Surrogate-model predictions

At the ML-predicted HSE06 level, Ti substituting for C beside Mg on the C site in cubic diamond (C) shows a binding energy (positive if they attract) (Fermi level at the conduction band's bottom) of 0.45 eV.